# Properties predicted by machine learning for real and hypothetical materials (not first-principles results)

Compound  Symmetry  Functional  Bulk modulus B [GPa]
Sc2TiZn3  P4/mmm  ML-r2SCAN  92
As<sub>4</sub>Co<sub>3</sub>Sn<sub>3</sub>  Pccm  ML-r2SCAN+rVV10  114
LiMn<sub>2</sub>Pd<sub>3</sub>  Pmmm  ML-r2SCAN  117
GaAlV2O8  Iba2  ML-r2SCAN  139
BaO<sub>5</sub>TlV  P2<sub>1</sub>2<sub>1</sub>2<sub>1</sub>  ML-r2SCAN+U  62
Ag<sub>6</sub>AuSn  Pmm2  ML-r2SCAN  103
metaboric acid  P1  ML-r2SCAN+U  82
IrY  Cmcm  ML-r2SCAN+rVV10  122
AsMn<sub>6</sub>P<sub>3</sub>  P-3m1  ML-r2SCAN  73
In<sub>5</sub>Lu<sub>6</sub>O<sub>18</sub>Sb  P3m1  ML-r2SCAN+rVV10  164
Fe<sub>3</sub>Li<sub>2</sub>O<sub>5</sub>  Cmcm  ML-r2SCAN+U  149
As<sub>3</sub>La<sub>7</sub>O<sub>4</sub>Pt<sub>2</sub>W<sub>3</sub>  P-1  ML-r2SCAN  101
AsP<sub>3</sub>Zr<sub>4</sub>  R-3m  ML-r2SCAN+D4  139
Cd<sub>6</sub>RhY  Pmm2  ML-r2SCAN  76
Ag<sub>2</sub>MgPb<sub>4</sub>S<sub>9</sub>SiZn  P1  ML-r2SCAN+rVV10  41.7
IrNiY<sub>4</sub>  P4/mmm  ML-r2SCAN  67